compound & functional & remark & estimated Tauc gap [eV] \\
\hline
a-Si$_{22}$S$_{74}$Te$_4$ & ML-r²SCAN with HSE06's shift & a learned potential made the glass; this method failed a lab check & 2.2 \\
amorphous Al43Hf22P22Y13 oxide & ML-r²SCAN with HSE06's shift & a learned potential made the glass; this method failed a lab check & 6.2 \\
amorphous Sb52Al17Si16Ga15 oxide & ML-r²SCAN with HSE06's shift & a learned potential made the glass; this method failed a lab check & 3.4 \\
amorphous Al53Zr26Hf21 oxide & ML-r²SCAN with HSE06's shift & a learned potential made the glass; this method failed a lab check & 5.5 \\